Output of a DFT surrogate for possibly hypothetical materials (not first-principles results):

Compound, Theory, Remark, Result
glassy Ta0.36Si0.32Ge0.22Nb0.1O2.23, ML-r²SCAN+rVV10, a learned potential made the glass, formation energy -2.71 eV/atom
glassy Si0.81La0.19O1.91, ML-r²SCAN with HSE06's shift, a learned potential made the glass; this method failed a lab check, predicted Tauc gap 6.58 eV
tetragonal Ba2SnO4(001) with an orthorhombic ZnGeN2(100) overlayer, ML-r²SCAN+rVV10 with HSE06 band edges, -, valence offset (film less substrate) 1.80 eV
interface between a-Tm2Si2O7 and GaP, ML-r²SCAN with hybrid band edges, a learned potential made the glass; this method failed a lab check; 4f levels left out, electron barrier 2.24 eV